Surrogate-model predictions for real and hypothetical materials (not simulated directly)

## Ba0.5Pb0.5SnO3/PbZrO3, pseudomorphic on SrTiO3(001)
an ML model of a dielectric-dependent hybrid+SOC results
remark: this method failed a lab check
conduction band step from the first layer to the second layer: 0.79 eV

## SrTi0.75Ge0.25O3/SrSn0.5Ti0.5O3, pseudomorphic on SrSnO3(001)
an ML model of a dielectric-dependent hybrid+SOC results
remark: this method failed a lab check
conduction band step from the first layer to the second layer: 1.07 eV

## PbTiO3/NaNbO3, pseudomorphic on Sr0.5Pb0.5Zr0.25Sn0.75O3(001)
an ML model of a dielectric-dependent hybrid+SOC results
remark: this method failed a lab check
conduction band step from the first layer to the second layer: -0.21 eV

## β-Al0.75Ga1.25O3/β-Al1.5Ga0.5O3, pseudomorphic on β-Ga2O3(−201)
an ML model of a dielectric-dependent hybrid+SOC results
remark: this method failed a lab check
conduction band step from the first layer to the second layer: 0.63 eV

## YAl0.5Sc0.5O3/CaTiO3, pseudomorphic on YGa0.25Lu0.75O3(001)
an ML model of a dielectric-dependent hybrid+SOC results
remark: this method failed a lab check
conduction band step from the first layer to the second layer: -2.71 eV

## β-Al0.5In0.25Ga1.25O3/β-Al1.5Ga0.5O3, pseudomorphic on β-Ga2O3(001)
an ML model of a dielectric-dependent hybrid+SOC results
remark: this method failed a lab check
conduction band step from the first layer to the second layer: 1.07 eV

## β-Al1.25In0.5Ga0.25O3/β-Ga2O3, pseudomorphic on β-Al0.75Ga1.25O3(001)
an ML model of a dielectric-dependent hybrid+SOC results
remark: this method failed a lab check
conduction band step from the first layer to the second layer: -0.38 eV

## β-Al1.5Ga0.5O3/β-Al0.75Ga1.25O3 on β-Al1.25Ga0.75O3(010)
an ML model of a dielectric-dependent hybrid+SOC results
remark: this method failed a lab check
conduction band step from the first layer to the second layer: -0.75 eV